Estimates for ideal, clean interfaces

| Compound | Functional | Remark | W_sep [J/m²] |
|---|---|---|---|
| Cr5B3(101) (I4/mcm)/BiO2(100) (C2/c) | ML-predicted r2SCAN+rVV10 | this method failed a lab check: work of separation | 3.28 |
| Au(111) (Fm-3m)/ZnGeP2(110) (I-42d) | ML-predicted r2SCAN+rVV10 | this method failed a lab check: work of separation | 1.61 |